# Estimates from a network trained on simulations for materials that may not exist (not first-principles results)

amorphous Zr67N22Ta11 was studied in ML-r2SCAN (remark: a learned potential made the glass), where its mean coordination number equals 11.2.

Within ML-r2SCAN, In$_2$VY$_5$ [Pbam] is found to have a 633 nm reflectance of 51.6 %.